| compound | theory | remark | work of separation [J/m²] |
|---|---|---|---|
| film of hexagonal CrSb (0001) on hexagonal CdSe (10-10) | ML-r²SCAN+rVV10 | this method failed a lab check | 1.47 |
| film of orthorhombic Ru4Si3 (001) on trigonal ZrS2 (0001) | ML-r²SCAN+rVV10 | this method failed a lab check | 1.13 |
| P4/nmm BiOCl(001) on Cmc21 Si2N2O(110) | ML-r²SCAN+rVV10 | this method failed a lab check | 0.48 |
| film of TiSi2 (010) [Fddd] on C40 NbGe2 (0001) | ML-r²SCAN+rVV10 | this method failed a lab check | 3.21 |
| Cmcm CaAg(001) on R3m RbIO3(11-20) | ML-r²SCAN+rVV10 | this method failed a lab check | 1.96 |
| film of monoclinic Pt5Se4 (001) on tetragonal CsN3 (110) | ML-r²SCAN+rVV10 | this method failed a lab check | 0.28 |
| film of monoclinic ScTaO4 (110) on tetragonal Si3Ge (110) [diamond structure (100)] | ML-r²SCAN+rVV10 | this method failed a lab check | 1.19 |
| P-31m SrSb2O6(11-20) on Fd-3m MgAl2O4(111), fit 2 | ML-r²SCAN+rVV10 | this method failed a lab check | 2.65 |
| film of tetragonal TiH2 (101) on cubic TiN (100) | ML-r²SCAN+rVV10 | this method failed a lab check | 1.92 |
| film of wurtzite-derived Mg2PN3 (100) on Hg2Nb2O7 (110) [C2/m] | ML-r²SCAN+rVV10 | this method failed a lab check | 1.53 |
| film of antiperovskite K3OI (100) on cubic SrTiO3 (110) | ML-r²SCAN+rVV10 | this method failed a lab check | 0.97 |
| film of orthorhombic LaAsTe (001) on tetragonal AlInP2 (100) [zincblende (110)] | ML-r²SCAN+rVV10 | this method failed a lab check | 0.79 |
| film of orthorhombic Gd3NbO7 (100) on cubic InAs (100) | ML-r²SCAN+rVV10 | this method failed a lab check | 1.21 |
| Fm-3m HfO2(111) on F-43m CdSe(110) | ML-r²SCAN+rVV10 | this method failed a lab check | 0.46 |
| film of hexagonal Dy (10-10) on orthorhombic LaYO3 (001) | ML-r²SCAN+rVV10 | this method failed a lab check | 1.87 |
| film of post-perovskite CaPtO3 (010) on monoclinic SrSiO3 (10-1) | ML-r²SCAN+rVV10 | this method failed a lab check | 1.26 |